Predictions of a model fitted to DFT for real and hypothetical materials:

1. CsKIn2P4O14 (Cm): ML-r2SCAN (remark: without LO-TO splitting) highest zone-center phonon frequency 1236 cm⁻¹
2. ZnBeSe2 (Pna21): ML-r2SCAN static dielectric constant 8.6
3. 1L zirconium diselenide/cadmium(101̄0) interface: ML-r2SCAN+rVV10 unrelaxed work of separation 0.50 J/m²
4. ZnₓCd₁₋ₓSe (x = 0.3125)/gallium arsenide interface, (001) orientation, at the in-plane lattice constant of InP: ML-HSE06 + spin-orbit coupling (remark: this method failed a lab check) electron barrier from the first layer into the second 0.12 eV